# Surrogate-model predictions for real and hypothetical materials (not first-principles results)

With ML-r2SCAN+rVV10, we obtain for the NaScS2 (10-17) surface (space group No. 166) an ionization energy of 5.4 eV.
With ML-r²SCAN, we obtain for the Ca2Cd(CO3)3 (010) surface (space group No. 5) an ionization energy of 6.4 eV.